Values estimated by a neural network (not calculations)

compound  symmetry  method  CBM effective mass [m_e]
K2SnNpSe4  P2/m  ML-r2SCAN+rVV10  8.1